Estimates for ideal, clean interfaces

hexagonal ScB2(0001)/hexagonal SrP(10-10) interface by ML-estimated r²SCAN+rVV10 (remark: this method failed a lab check: work of separation) -> work of separation W_sep 2.48 J/m2
Pm-3m RuAl(110) on R-3m Ti5Al2C3(0001) by ML-estimated r²SCAN+rVV10 -> work of separation W_sep 5.01 J/m2
Pnma NiGe(001) on R-3m GaGeTe(0001) by ML-estimated r²SCAN+rVV10 (remark: this method failed a lab check: work of separation) -> work of separation W_sep 0.42 J/m2
TiSi2(010) (Cmcm)/fcc Pt(100) interface by ML-estimated r²SCAN+rVV10 -> work of separation W_sep 5.13 J/m2